Crystal; Symmetry; Case; Functional; Remark; Result
Y2Ge3N4; Imm2, no. 44; at T = 300 K; ML-r2SCAN; -; percentage contribution of tunneling to thermal conductivity 3.6
zinc chromium gold selenide Zn2CrAu2Se5; I-42d, no. 122; -; ML-r2SCAN+rVV10; -; DOS at the Fermi level (SOC included) 0.256 per eV per atom
La20Hf3Mg4TiIr12; Pmmm, no. 47; -; ML-r2SCAN; -; normalized volume derivative of the magnetic moment, (V/M)(dM/dV) 2.31
MgCo16Si3Rh19; P4/mmm, no. 123; -; ML-r2SCAN; -; Poisson's ratio (μ) 0.309
La8Ga2Bi intermetallic; C2/m, no. 12; -; ML-r2SCAN; -; resistivity–mean free path product along the worst axis 33.5 ×10⁻¹⁶ Ω m²
Na3SiAgSe4; P1, no. 1; -; ML-r2SCAN; -; cv at 298 K 0.410 J g⁻¹ K⁻¹
francium manganese fluoride Fr2MnF5; P4/mmm, no. 123; -; ML-r2SCAN+U; -; mdh* 10.5 m₀
Cr4Br3F9; P1; at 300 K; ML-r2SCAN; -; lattice contribution to the thermal conductivity with 100 nm grains 2.66 W/mK
Ir(111) coating on Sr2TiO4(001); -; -; ML-r2SCAN+rVV10; this method failed a lab check; min(W_sep, 2γ_metal) 1.09 J/m2
Sr2CaSn3 intermetallic; Cmmm, no. 65; -; ML-r2SCAN; -; ε″ (interband, 1.25 eV) 18.2
RuTiO4; I41md; -; ML-r2SCAN; -; maximum atomic magnetic moment μ_max 1.06 μB
Cu3Ir2Ga2; R-3m; -; ML-r2SCAN; -; stiffness coefficient c12 163 GPa
Rb2Al2Si3Se10; Fdd2; -; ML-r2SCAN; -; wavenumber ν̃ of the most intense IR line 401 1/cm
zirconium ruthenium rhodium silicide ZrRuRhSi; F-43m, no. 216; -; ML-r2SCAN; -; universal elastic anisotropy (AU) 1.24
holmium iron germanide HoFe6Ge6; P3m1, no. 156; -; ML-r2SCAN; -; longitudinal sound velocity 5.16 km s⁻¹
calcium platinum antimonide Ca2Pt3Sb4; I4/mmm, no. 139; -; ML-r2SCAN; -; ε″ (interband, 2 eV) 11.5
Rb3AsS4; R-3; -; ML-r2SCAN shifted to the HSE06 gap; -; RI (long-wavelength limit) 1.91
manganese vanadium fluoride MnV2F6; Imma, no. 74; -; ML-r2SCAN+rVV10; -; maximum atomic magnetic moment μ_max 4.2 μB
DyTeBr; Pmmn, no. 59; -; ML-HSE06; 4f levels left out; estimated smallest valence-to-conduction band separation at the same k-point 2.09 eV
titanium nickel palladium sulfide Ti10NiPdS16; Immm, no. 71; -; ML-r2SCAN; -; magnitude of the spin polarization at the Fermi level 2.0 %
magnesium metasilicate; Cmme, no. 67; -; ML-r2SCAN; -; universal elastic anisotropy (AU) 1.53
strontium holmium ruthenium oxide Sr3HoRu2O9; R3, no. 146; -; ML-r2SCAN; -; me* (DOS) 5.7 m₀
hafnium aluminum sulfide Hf7Al2S2; Imm2, no. 44; -; ML-r2SCAN; -; magnetization M 0.000 μ_B/atom
calcium zirconium germanide CaZr2Ge3; C2/c, no. 15; -; ML-r2SCAN+rVV10; -; ε″ (interband, 1.5 eV) 20.6